Estimates, from a fitted model

For each compound: ML-estimated bulk modulus K [GPa]; ML-estimated Debye temperature θ_D [K]
R-3 GaPO3 46.0 380
Na3Se60 16.3 160
Re0.9Cu0.1O2 258 470
TiSO 90 440
CdAs4 49.1 220
Ag3In5S9 63 210
Pnma Tm2PFeO6 150 440
MgGa2H8 11.8 270